Surrogate-model predictions

At the ML-r2SCAN+rVV10 level, Pnma CaZrO3(100) on P-3m1 Cs2PtC2(10-10) shows a W_sep of 0.36 J/m^2. At the ML-r2SCAN+rVV10 level, a film of tetragonal MoSi₂(101) on cubic Na₂S(110) (remark: this method failed a lab check: work of separation) shows a W_sep of 0.77 J/m^2. At the ML-r2SCAN+rVV10 level, Pd(111) deposited on C(110) (diamond structure) (remark: this method failed its lab check) shows a W_sep of 4.06 J/m^2. According to ML-r2SCAN+rVV10, Pm-3m PdCu3(110) on Cmcm HfGe2(010) has a W_sep of 3.53 J/m^2. According to ML-r2SCAN+rVV10, a film of CsCl-type NdCd(100) on cubic LaAlO₃(110) (remark: this method failed a lab check: work of separation) has a W_sep of 1.68 J/m^2. According to ML-r2SCAN+rVV10, Ccce AuSn4(001) on I4/mcm Fe2B(101) has a W_sep of 2.41 J/m^2. According to ML-r2SCAN+rVV10, a film of B20 PdGa(111) on tetragonal YPO₄(100) (remark: this method failed a lab check: work of separation) has a W_sep of 0.68 J/m^2. According to ML-r2SCAN+rVV10, Im-3m Cr(110) on P4/mmm MnPt(110) has a W_sep of 4.22 J/m^2. According to ML-r2SCAN+rVV10, a film of orthorhombic BaGeO₃(001) on orthorhombic PdS₂(001) has a W_sep of 0.39 J/m^2. According to ML-r2SCAN+rVV10, Fm-3m PbTe(111) on P4/nmm PrSF(001) has a W_sep of 0.33 J/m^2. At the ML-r2SCAN+rVV10 level, a film of orthorhombic ScAlN₂(100) [wurtzite (11-20)] on hexagonal AlN(101̄0) shows a W_sep of 2.12 J/m^2. At the ML-r2SCAN+rVV10 level, a film of marcasite-type NiSb₂(010) on orthorhombic Ir₂Si(010) shows a W_sep of 2.24 J/m^2.